Machine-learning estimates, not calculations

We ran ML-estimated r2SCAN+rVV10 on Fm-3m LaBi(100) on Fm-3m Co2FeSi(111) and found that its work of separation per unit area is 2.3 J m⁻². When Fm-3m Ag(110) on P6/mmm YCu5(10-10) is calculated with ML-estimated r2SCAN+rVV10, the work of separation per unit area is 2.4 J m⁻². When Pm-3m Pd3Sn(100) on P63/mmc CrSb(10-10) is calculated with ML-estimated r2SCAN+rVV10, the work of separation per unit area is 2.6 J m⁻². We ran ML-estimated r2SCAN+rVV10 on the La (111)–rutile-type TiO2 (110) interface (remark: this method failed a lab check: a work of adhesion's change between two substrates) and found that its interface separation energy is 2.7 J m⁻².